Machine-learning estimates for real and hypothetical materials (not simulated directly):

MgZr(SO4)3 (R3c)
functional: ML-DFT-r2SCAN
r2SCAN gap without SOC: 4.77 eV

Cs3Al2As3 (P21/m)
functional: ML-DFT-r2SCAN
r2SCAN gap without SOC: 1.64 eV

Pb3Ga10GeO20 (C2/m)
functional: ML-DFT-r2SCAN
r2SCAN gap without SOC: 3.48 eV

Ba3InBi3 (P63/m)
functional: ML-DFT-r2SCAN
r2SCAN gap without SOC: 0.74 eV